Estimates, from a fitted model

# ML-estimated static dielectric constant ε_s; ML-estimated formation energy [eV/atom]
Ba2HoNbCe0.0144Nd0.0036O6.04: 40 -3.4
CsNb2NdSe7 (cesium niobium neodymium selenide): 27 -1.3
Sr3NdNb3O12 (strontium neodymium niobium oxide): 35 -3.3
Ca1 Fe2 O1 S2: 14 -1.4
CoCrF5 (cobalt chromium fluoride) (space group C2/c): 6.4 -2.7
ErPdTaO6 (erbium palladium tantalum oxide): 18 -2.5
KSrAl3O6 (potassium strontium aluminum oxide): 9 -3.3
Lu2NiSnO6 (lutetium nickel tin oxide): 15 -2.8
Ca2ZnTi2O7 (calcium zinc titanium oxide): 64 -3.1
NdZn0.94Ni0.06AsO: 23 -1.9
ScZn2TaO6: 24 -2.8
Bi1 Br1 Cl1 K1 Se1: 22 -1.1
Li2.85Cs0.15ErCl6: 8 -2.3
La0.75Nd0.25ScO3: 27 -3.9
Ga0.3In0.7Sb: 17 -0.15
NaTa0.19Nb0.81O3 (sodium tantalum niobium oxide): 52 -2.7
ZrV2S7 (zirconium vanadium sulfide): 18 -1.1